Calculated results with some random noise added

When a pair made of a F substitutional on O and a Sc substitutional on Hf in baddeleyite-type HfO2 is calculated with approximate DFT-HSE06, the binding energy (positive if they attract) (between neutral defects) is 5.94 eV.